Within ML-r2SCAN+U, weberite F7InMgNa2 is found to have a crystal density of 3.83 g/cc.
Within ML-r2SCAN, Fe3Ge4Ir3 (space group Im-3m) is found to have a crystal density of 12.1 g/cc.
C2Cd7Mg2O14Pb (space group Fmm2) was studied in ML-r2SCAN, where its crystal density equals 6.41 g/cc.
Within ML-r2SCAN, Ti4ZnF4 (space group Immm) is found to have a crystal density of 4.60 g/cc.
Within ML-r2SCAN, AsIr2SiSr (space group P-4) is found to have a crystal density of 10.2 g/cc.
Within ML-r2SCAN+rVV10, B17BrH19N2O (space group P-1) is found to have a crystal density of 1.49 g/cc.
SrCaY2O5 (space group Pnma) was studied in ML-r2SCAN, where its crystal density equals 4.92 g/cc.
Within ML-HSEsol, Cl32MnSn3Tl24 (space group Pm-3m) is found to have a crystal density of 5.72 g/cc.